Rough figures, taken from calculations and perturbed at random.

Result for the Ti (0001)/HfC (001) interface, approximate r2SCAN+rVV10 level, work of separation: 3.56 J/m².
Within approximate DFT (r2SCAN), the segregation energy per defect for a (10-12) GB in Ru with C inserted in interstice 1 comes to about -0.3 eV.
The table lists the approximate DFT (r2SCAN) segregation energy (from the interior of Si0.5Ge0.5) for Ga in place of Ge or Si at the interface of Si0.5Ge0.5 on Si(111) (1.95×10¹⁴ per cm²) (remark: the alloy is an ordered stand-in) as 0.07 eV.
The approximate hybrid DFT (HSE06) prediction for the binding energy (positive if they attract) (between neutral defects) of a Bi–Bi defect pair (Bi_{Si}–Bi_{Si}) in diamond cubic Si (#227) is 0.76 eV.
Estimated unrelaxed work of separation for the amorphous ZrO2–crystalline Tc interface, with 7 O/nm² at the interface (remark: a learned potential made the glass) (approximate DFT (r2SCAN)): 2.86 J/m².
